Output of a DFT surrogate for real and hypothetical materials (not first-principles results)

With ML-DFT-r2SCAN, we obtain for ZnGa₂Ni₃ (P2₁2₁2₁, No. 19) an incompressibility of 166 GPa.